HfKO3Rb (C2/c) by ML-DFT (r2SCAN) → bulk modulus K 55 GPa
tetragonal TaP(103) deposited on monoclinic GeS2(001) by ML-r2SCAN+rVV10 with HSE06 band edges (remark: this method failed a lab check) → n-type SBH 1.40 eV